Q: What does ML-r2SCAN meta-GGA give for the calcium copper germanide Ca₂Cu₃Ge (space group P6₃/mmc)?
A: The sunlight absorbed by an opaque piece is 42.2 %.

Q: What does ML-r2SCAN meta-GGA give for TiNbCrMo (space group Cmm2)?
A: The sunlight absorbed by an opaque piece is 35.6 %.

Q: What does ML-r2SCAN meta-GGA give for the platinum boride Pt₃B (space group Imm2)?
A: The sunlight absorbed by an opaque piece is 34.0 %.

Q: What does ML-r2SCAN meta-GGA give for La₆Ga₆Fe₇Cu₇Ni₃ (space group P3̄m1)?
A: The sunlight absorbed by an opaque piece is 39.6 %.

Task: estimate the ML-r2SCAN meta-GGA result for Ag₇Se₂S₂ (space group C2/m).
Answer: sunlight absorbed by an opaque piece 69.6 %

Task: estimate the ML-r2SCAN meta-GGA result for Ti₂Cu₂Pt intermetallic (space group P4/mbm).
Answer: sunlight absorbed by an opaque piece 44.8 %

Task: estimate the ML-r2SCAN meta-GGA result for SrRh6P4 (space group P-6m2).
Answer: sunlight absorbed by an opaque piece 48.4 %

Task: estimate the ML-r2SCAN meta-GGA result for Y₂Mg₃In intermetallic (space group Fmmm).
Answer: sunlight absorbed by an opaque piece 42.3 %

Q: What does ML-r2SCAN meta-GGA give for Y₃Rh₂PtAl₃ intermetallic (space group P6̄2m)?
A: The sunlight absorbed by an opaque piece is 40.0 %.

Task: estimate the ML-r2SCAN meta-GGA result for BaMg₂In₃ intermetallic (space group Aea2).
Answer: sunlight absorbed by an opaque piece 32.7 %

Q: What does ML-r2SCAN meta-GGA give for the zirconium titanium nitride ZrTi₄N₂ (space group R3̄m)?
A: The sunlight absorbed by an opaque piece is 44.5 %.

Q: What does ML-r2SCAN meta-GGA give for Ba4NaAuO (space group Cmcm)?
A: The sunlight absorbed by an opaque piece is 46.9 %.

Task: estimate the ML-r2SCAN meta-GGA result for Sr₂AuRu₂ intermetallic (space group C2/m).
Answer: sunlight absorbed by an opaque piece 49.6 %

Q: What does ML-r2SCAN meta-GGA give for NbAuMg2 (space group P4/mmm)?
A: The sunlight absorbed by an opaque piece is 38.5 %.

Task: estimate the ML-r2SCAN meta-GGA result for Sc₅Cr₄Ru intermetallic (space group P4/mmm).
Answer: sunlight absorbed by an opaque piece 49.4 %

Task: estimate the ML-r2SCAN meta-GGA result for NbTeS4 (space group Cmc21).
Answer: sunlight absorbed by an opaque piece 65.1 %

Q: What does ML-r2SCAN meta-GGA give for PtMo₆Ga intermetallic (space group Amm2)?
A: The sunlight absorbed by an opaque piece is 34.8 %.

Task: estimate the ML-r2SCAN meta-GGA result for the lithium palladium telluride Li₃PdTe₂ (space group Immm).
Answer: sunlight absorbed by an opaque piece 63.3 %

Task: estimate the ML-r2SCAN meta-GGA result for La₂Mg₃Ag₂ intermetallic (space group C2/m).
Answer: sunlight absorbed by an opaque piece 34.0 %

Q: What does ML-r2SCAN meta-GGA give for Ca2ScNb4Ga2 (space group P63/mmc)?
A: The sunlight absorbed by an opaque piece is 41.5 %.

Q: What does ML-r²SCAN+rVV10 give for La2AgAu3Bi4 (space group P-4m2)?
A: The sunlight absorbed by an opaque piece is 41.8 %.

Q: What does ML-r2SCAN meta-GGA give for the magnesium iridium silicide Mg₂Ir₃Si (space group P31m)?
A: The sunlight absorbed by an opaque piece is 39.8 %.

Q: What does ML-r2SCAN meta-GGA give for Ba2Ir2AuSn3 (space group Cm)?
A: The sunlight absorbed by an opaque piece is 48.2 %.

Task: estimate the ML-r2SCAN meta-GGA result for Zr₃Ti₃CN₅ (space group R3m).
Answer: sunlight absorbed by an opaque piece 28.7 %

Task: estimate the ML-r2SCAN meta-GGA result for Heusler Cu₂ZrIn.
Answer: sunlight absorbed by an opaque piece 50.7 %

Task: estimate the ML-r2SCAN meta-GGA result for YPdAu intermetallic (space group I4mm).
Answer: sunlight absorbed by an opaque piece 48.6 %

Q: What does ML-r²SCAN+rVV10 give for Zr₆Al₂NF (space group Fm3̄m)?
A: The sunlight absorbed by an opaque piece is 45.0 %.

Task: estimate the ML-r²SCAN+rVV10 result for Zn₂In intermetallic (space group P4/nmm).
Answer: sunlight absorbed by an opaque piece 15.4 %

Task: estimate the ML-r2SCAN meta-GGA result for LaMnSn₂ intermetallic (space group P4/mmm).
Answer: sunlight absorbed by an opaque piece 36.8 %

Q: What does ML-r²SCAN+rVV10 give for the yttrium gold antimonide YAu₂Sb₂ (space group P4/nmm)?
A: The sunlight absorbed by an opaque piece is 39.9 %.

Task: estimate the ML-r2SCAN meta-GGA result for LaRuGa intermetallic (space group Imma).
Answer: sunlight absorbed by an opaque piece 41.5 %

Task: estimate the ML-r2SCAN meta-GGA result for NbVAl₂ intermetallic (space group P4/mmm).
Answer: sunlight absorbed by an opaque piece 38.1 %